Estimated by a model fitted to DFT

formula	functional	remark	work of separation [J/m²]
P6/mmm SrPd5(10-10)/P-3c1 Mg4Nb2O9(0001) junction	ML-r2SCAN+rVV10	this method failed a lab check: work of separation	1.14